Within ML-r2SCAN, an amorphous SiO₂/HfO₂ gate stack with 50% Ba–50% Mo oxide dipole layer (remark: a learned potential made the glass; this method failed a lab check; the HfO2 is largely crystalline) is found to have a threshold shift of -0.851 V.